Learned estimates of DFT results for known or invented materials:

tetragonal Zr31RuO64 [P-42m], temperature: 300 / ML-r2SCAN+rVV10 / r2SCAN-BTE orientationally averaged lattice thermal conductivity at 300 K in the isotopically pure limit 2.99 W/(m K)
monoclinic La6GeTe5 [C2/m], (10-1) surface plane / an ML model of the study of adsorption in HSE06 (starting from r2SCAN's structures) / energy of hydrogen adsorption with the Heyd–Scuseria–Ernzerhof (HSE06) functional -0.05 eV
amorphous Al0.44Y0.3Si0.17Ta0.09O1.68 / ML-HSE06 (remark: a learned potential made the glass) / predicted band gap including tail states 5.36 eV
monoclinic ScS2 [P2_1/c] / ML-r²SCAN (remark: without LO-TO splitting) / highest-frequency Γ mode without LO–TO splitting 414 cm^-1
tetragonal CuIn5Te8 [P4/n] / ML-r²SCAN / B0 22.6 GPa
rhombohedral GaMo2C2 [R-3m] / ML-r²SCAN / shear modulus μ 110 GPa
rock salt-type KBr(001)/Ag(001) interface / ML-r2SCAN+rVV10 (remark: this method failed a lab check) / W_sep 0.39 J/m^2
trigonal La2Ru4GaS3 [P31m] / ML-r²SCAN / free-carrier plasma frequency 2.59 eV
hexagonal Zn2Fe3In6VO18 [P-62m], (11-22) surface plane / an ML model of the study of adsorption in HSE06 (starting from r2SCAN's structures) / E_ads of CO (HSE06) -0.69 eV
rhombohedral LiCeS2 [R-3m] / ML-r2SCAN+rVV10 / average electron effective mass 1.00 m0
BaAu2Ga2 [Pnma], (001) surface / ML-r²SCAN / work function 2.87 eV
Fm-3m Ag(110) on Fm-3m NiO(100) / ML-r2SCAN+rVV10 with HSE06 band edges (remark: this method failed a lab check) / ΦBn 2.47 eV
BaCdGaCl7 [C2/c] / ML-r²SCAN / effective hole mass 7.6 m0
Ta5Si3 on ZnO(0001) / ML-r2SCAN with HSE06 band edges (remark: this method failed a lab check) / ΦBn -0.62 eV
orthorhombic CrCoB [Fmmm] / ML-PBEsol / electrical resistivity at 300 K 51 μΩ-cm
TaRh5Zn4 [P4/mmm] / ML-r²SCAN / formation energy from the elements -0.54 eV atom⁻¹
orthorhombic BaTl2MgS4 [I222], T/K = 300 / ML-r2SCAN+rVV10 / phonon thermal conductivity of the isotopically pure crystal 0.70 W/(m K)
orthorhombic PuSc12Ga3N3O15 [Pbam], (110) surface plane / ML-r²SCAN / E_surf 1.24 J/m^2
Ca5AgSb3 [P63/mcm] / ML-r²SCAN / average linear thermal expansion coefficient at 300 K 17.9 ppm/K
trigonal HoAuS2 [P3m1] / ML-HSE06 (remark: 4f levels left out) / predicted energy gap 2.31 eV
AlIn12SnGe2 [P63/mmc] / ML-PBEsol / shear modulus μ 8.4 GPa
orthorhombic BaSi2O2N2 [Pbcn], C-for-N substitution (CN) / ML-r2SCAN with HSE06 band edges (remark: further charges may be stable) / (0/-1) CTL above the VBM 2.29 eV
tetragonal Ba2Nb5O9(001) with a trigonal SrSb2O6(10-11) overlayer / ML-r2SCAN+rVV10 (remark: this method failed a lab check) / W_sep 1.83 J/m^2
rhombohedral SnNb(PO4)3 [R3c] / ML-r²SCAN / average electron effective mass 4.0 m0
SrPt2S3 [P41212] / ML-r2SCAN+rVV10 / r2SCAN-BTE orientationally averaged lattice thermal conductivity at 300 K in the isotopically pure limit 1.71 W/(m K)
orthorhombic MgSiP2 (magnesium silicon phosphide) [Pna2_1], Ni-for-Mg substitution (NiMg) / ML-r2SCAN with HSE06 band edges (remark: further charges may be stable) / (0/-1) CTL above the VBM 1.46 eV
V2Ag6Te7S [P21] / ML-r²SCAN / formation energy from the elements -0.24 eV atom⁻¹
amorphous Se0.64In0.28Ge0.08 / ML-r2SCAN with HSE06's shift (remark: a learned potential made the glass; this method failed a lab check) / predicted Tauc band gap 1.43 eV
Mg in Ni at 500 K / ML-r²SCAN / segregation free energy at grain boundaries (ΔF_seg) -0.58 eV
TaV2 on AlGaAs2(001) / ML-r²SCAN / interface energy E_int 0.40 J/m^2
SrCrI [P21/m] / ML-r²SCAN / B0 21.2 GPa
amorphous Se0.38Nb0.35Te0.27 / ML-r2SCAN+rVV10 (remark: a learned potential made the glass) / density ρ 5.55 g/cm^3